Learned estimates of DFT results for materials that may not exist

Mo6WNb5 (110) (Immm) | ML-r²SCAN+rVV10 | surface energy 3.34 J/m²
Ba3Sr4Zn4Pt2 (Pnma), (001) surface | ML-r2SCAN | work function 2.41 eV
glassy aluminum silicon lanthanum oxide (Al0.48Si0.41La0.11O1.705) | an ML model of a learned potential | dens. 3.02 g/cm³
glassy aluminum silicon titanium oxide (Al0.47Si0.42Ti0.11O1.765) | ML-r²SCAN+rVV10 (remark: a learned potential made the glass) | formation energy -3.08 eV atom⁻¹
CoAg4S4 (I-42m) | ML-r2SCAN | plasma energy ħω_p 1.77 eV
WS2(0001) [P63/mmc] on an AlN(10-10) [P63mc] substrate | ML-r²SCAN+rVV10 (remark: this method failed a lab check) | W_sep 0.46 J/m²
AgTlSiS4 (I-4), Si vacancy, in the growth that favours it most | ML-r²SCAN with HSE06 band edges (remark: further charges may be stable) | formation energy (E_F = E_g/2) 1.52 eV
amorphous Ge44Te28Se28 | ML-r2SCAN (remark: a learned potential made the glass) | static relative permittivity 23.0
PdIr4Y5 (P-1) | ML-r2SCAN | plasma energy ħω_p 3.68 eV
TiSb2O7 (Pnna) | ML-r2SCAN | G 91 GPa
polar orthorhombic HfO2 (Pca21), hafnium monovacancy (VHf) | ML-HSE06 (remark: further charges may be stable) | charge-state transition level (+/0) referenced to the VBM 1.09 eV
NiPd2 (Fm-3m) | ML-r2SCAN | incompressibility 182 GPa
ScLa3O6 (C2/c) | ML-r2SCAN | valence-band hole effective mass 4.2 m_e
GaMn3FeDy (001) (P2/m) | ML-r2SCAN | adsorption energy E_ads of O at the r2SCAN level -2.30 eV
InIr8 (301) (I4/mmm) | an ML model of the study of adsorption in HSE06+D4 (starting from r²SCAN's structures) | F adsorption energy (HSE06+D4) 0.16 eV
Zr4ScC3 (P63/mmc), neutral carbon monovacancy (VC), C-rich | ML-r2SCAN | ΔE_f 2.35 eV
CdCaRb2P2 (Ibam) | ML-HSE06+D3 | predicted E_gap 1.92 eV
Ti3AlC2/Si(001) | ML-r²SCAN with HSE06 band edges (remark: this method failed a lab check) | n-type barrier height 0.33 eV
PdCa2O4 (P4212) | ML-HSE06 | predicted E_gap 2.95 eV
a-Al0.7B0.3N deposited on Ge | ML-r²SCAN with hybrid band edges (remark: a learned potential made the glass; this method failed a lab check) | conduction-edge offset (Al0.7B0.3N1 relative to Ge) 2.05 eV
MnZr7O16 (P1) | ML-r2SCAN | ε_∞ (r2SCAN) 5.48
TeS3 (P21/m) | ML-r²SCAN+rVV10, averaged at 300 K | mean hole effective mass m_h* 0.59 m_e
Al4C2SeS (I-4), P on S's site | ML-r²SCAN with HSE06 band edges (remark: further charges may be stable) | charge-state transition level (0/-) referenced to the VBM 0.76 eV
In (I41/amd), dilute Ag solute | ML-r2SCAN | solution energy referenced to the solute's elemental chemical potential 0.30 eV